Machine-learning estimates, not calculations

Nb5Si3(100) [I4/mcm] deposited on Na(110) [Im-3m] by estimated r²SCAN+rVV10 → ideal work of separation (W_sep) 1.26 J m⁻²
CdTe(110) [F-43m] deposited on Si3N4(10-10) [P31c] by estimated r²SCAN+rVV10 → ideal work of separation (W_sep) 0.85 J m⁻²
Au(111) on SiC(10−10) (4H structure) by estimated r²SCAN+rVV10 (remark: this method failed its lab check) → separation work 2.53 J m⁻²
Mn5Ge3(10-10) [P6_3/mcm] deposited on Pd2Ge(10-10) [P-62m] by estimated r²SCAN+rVV10 → ideal work of separation (W_sep) 2.64 J m⁻²
IrGe4(10-10) [P3_121] deposited on YPo(100) [Fm-3m] by estimated r²SCAN+rVV10 → ideal work of separation (W_sep) 1.61 J m⁻²
Fm-3m NiSi2(111) on P42/mnm CrO2(100) by estimated r²SCAN+rVV10 → ideal work of separation (W_sep) 1.94 J m⁻²
NbSi2(0001) [P6_222] deposited on RbH(110) [Fm-3m] by estimated r²SCAN+rVV10 (remark: this method failed a lab check: work of separation) → ideal work of separation (W_sep) 1.06 J m⁻²
Fm-3m PaN(100) on Fm-3m Ca(111) by estimated r²SCAN+rVV10 → ideal work of separation (W_sep) 1.25 J m⁻²